Estimated by a model fitted to DFT

Calculations on migration of the Cl_O–V_O pair in bixbyite yttrium oxide (q = +1) with estimated HSE06 yield a migration barrier of 2.83 eV.
With ML-r²SCAN, we obtain for Mo migration by the interstitial mechanism in Ga2O3 (C2/m) (β-phase, charge +1) a migration barrier of 0.74 eV.